Machine-learning estimates, not calculations

With ML-estimated r2SCAN, we obtain for vacancy-mediated Br diffusion in Mo [Im-3m] (bcc, on Mo's site, paired with a vacancy of Mo) a kinetic barrier to long-range diffusion of 1.43 eV.

With estimated HSE06, we obtain for In replacing a Hf atom paired with a P atom occupying a Hf site in monoclinic HfO2 (remark: shallow levels aren't counted) a +2/+1 level below the conduction band minimum of 5.42 eV.

With ML-HSE06, we obtain for the Si vacancy beside a Ga atom occupying a Si site in orthorhombic Si2N2O (remark: shallow levels aren't counted) a -1/-3 charge-state transition energy above the VBM of 3.23 eV.

With ML-HSE06, we obtain for a Nb_Si substitution paired with the Zr vacancy in zircon, ZrSiO4 a binding energy of the complex formed via Nb_Si(0) + v_Zr(-4) → Nb_Si–v_Zr(-4) of 0.75 eV.

With ML-predicted HSE06, we obtain for the Mg-on-Sc substitution immediately neighbouring Sr on the Sc sublattice in cubic Sc2O3 [Ia-3] a binding energy with pair and constituents neutral of 0.98 eV.

With ML-estimated HSE06, we obtain for Ba on Zr's site next to C on O's site in monoclinic ZrO2 a binding energy associated with Ba_Zr(-2) + C_O(0) → Ba_Zr–C_O(-2) of 1.13 eV.

With estimated HSE06, we obtain for the F_O substitutional defect immediately neighbouring one Mo atom in place of a host Zn atom in B4 ZnO (remark: shallow levels aren't counted) a (+2/+1) level measured from the valence band maximum of 2.12 eV.

Calculations on Re substituting for Ga adjacent to Cd occupying one Ga site in wurtzite GaN with estimated HSE06 yield a binding energy, neutral complex from neutral partners of 2.77 eV.

With ML-predicted HSE06, we obtain for the Ge_La-V_Al pair in rhombohedral LaAlO3 (remark: shallow levels aren't counted) a +2/+1 level relative to the VBM of 0.53 eV.

With estimated HSE06, we obtain for Mg on Al's site next to interstitial Fe in α-Al2O3 [R-3c] a complex binding energy, Mg_Al(-1) + Fe_i(+2) → Mg_Al–Fe_i(+1) of 1.18 eV.

With ML-HSE06, we obtain for a complex of a K interstitial and a Na atom at an interstitial site in w-AlN a pair binding energy at total charge +2 of -0.32 eV.

Calculations on a vacant O site beside As at an O site in bixbyite Y2O3 with estimated HSE06 yield a fixed-charge binding energy for As_O(-1) + v_O(-1) → As_O–v_O(-2) of 0.46 eV.

Calculations on an extra H atom between lattice sites adjacent to the Sb_La substitutional defect in hexagonal La2O3 [P-3m1] with ML-HSE06 yield a binding energy of the complex formed via Sb_La(-2) + H_i(-1) → Sb_La–H_i(-3) of 0.3 eV.

With ML-estimated HSE06, we obtain for a nearest-neighbor pair of substitutional carbon on the calcium sublattice and boron in place of one calcium atom in fluorite CaF2 a binding energy (Fermi level at mid-gap) of 1.03 eV.

With ML-HSE06, we obtain for the Sn-on-C substitution in the first coordination shell of Ti occupying one Si site in 4H-SiC a binding energy for all-neutral constituents of 0.57 eV.

With ML-HSE06, we obtain for F on O's site next to Y on Hf's site in zircon-type HfSiO4 a reaction energy gain for F_O(+1) + Y_Hf(-1) → F_O–Y_Hf(0) of 0.65 eV.

Calculations on B substituting for Hf paired with Na at a Zr site in Hf0.5Zr0.5O2 in hafnia's polar orthorhombic form, with Hf and Zr in alternate (001) planes with estimated HSE06 yield a binding energy for all-neutral constituents of 1.69 eV.

Calculations on Li on the Ga sublattice and Ga occupying one As site side by side in zinc-blende GaAs with estimated HSE06 (remark: shallow levels aren't counted) yield a transition level above valence band (-1/-2) of 0.83 eV.

Calculations on vanadium at an interstitial site adjacent to N at an interstitial site in c-Si with ML-HSE06 yield a binding energy E_b (N_i^0 + vanadium_i^1+ -> (N_i-vanadium_i)^1+, positive = bound) of 2.13 eV.

With surrogate HSE06, we obtain for a copper interstitial beside interstitial beryllium in α-quartz SiO2 (remark: shallow levels aren't counted) a +3/+1 ionization level above the VBM of 3.08 eV.

Calculations on migration of interstitial Nb in Ga2O3 [C2/m] (β-phase, charge +5) with surrogate HSE06 yield a migration barrier of 1.77 eV.

Calculations on oxygen replacing a phosphorus atom next to a copper interstitial in zinc-blende InP with ML-predicted HSE06 yield a binding energy in the neutral charge state of 0.67 eV.

With surrogate HSE06, we obtain for the P_Ge-Ni_i pair in alpha-quartz GeO2 a binding energy associated with P_Ge(+1) + Ni_i(0) → P_Ge–Ni_i(+1) of 0.14 eV.

Calculations on N migration by the vacancy mechanism in AlAs [F-43m] (zinc-blende, on As's site, paired with a vacancy of As, charge -3) with surrogate r2SCAN yield a rate-limiting migration barrier of 2.71 eV.